A fitted model's guesses for known or invented materials.

crystal; functional; remark; ideal work of separation [J/m2]
I4/mmm Hf3Te2(001) on P63/mmc MoTe2(0001); ML-r2SCAN+rVV10; this method failed a lab check; 0.33
Cc Cu2SiS3(010) on Fm-3m TaN(100); ML-r2SCAN+rVV10; this method failed a lab check; 1.48
Y2C(0001) [R-3m]/LiCl(100) [Fm-3m] interface; ML-r2SCAN+rVV10; this method failed a lab check; 0.45
R-3c Ti2O3(01-12) on Pm-3m PrCd(111); ML-r2SCAN+rVV10; this method failed a lab check; 1.68
TbTe(100) [Fm-3m]/CoGa(110) [Pm-3m] interface; ML-r2SCAN+rVV10; this method failed a lab check; 1.75
Cu3Al(100) [Pmmn]/SiO2(110) [I-42d] interface; ML-r2SCAN+rVV10; this method failed a lab check; 1.57
IrO2(101) [P4_2/mnm]/CaMg2Sb2(0001) [P-3m1] interface; ML-r2SCAN+rVV10; this method failed a lab check; 1.94
Mo(100) [Im-3m]/CuS(0001) [P6_3/mmc] interface; ML-r2SCAN+rVV10; this method failed a lab check; 4.11
Na2PtO2(001) [Immm]/InAs(111)A [F-43m] interface; ML-r2SCAN+rVV10; this method failed a lab check; 0.73
NdSe(100) [Fm-3m]/Sc2O3(100) [Ia-3] interface, fit 3; ML-r2SCAN+rVV10; this method failed a lab check; 1.25
TmIn3(111) [Pm-3m]/SrO(100) [Fm-3m] interface; ML-r2SCAN+rVV10; this method failed a lab check; 0.85
Cmc21 MoP2(111) on Fd-3m Si(100), fit 3; ML-r2SCAN+rVV10; this method failed a lab check; 2.10